Values estimated by a neural network for known or invented materials:

| Formula | Method | Remark | Threshold shift [V] |
|---|---|---|---|
| amorphous SiO2/HfO2 with an oxide layer of 75% Sc and 25% Ac | ML-r²SCAN | a learned potential made the glass; this method failed a lab check; the HfO2 is largely crystalline | -0.286 |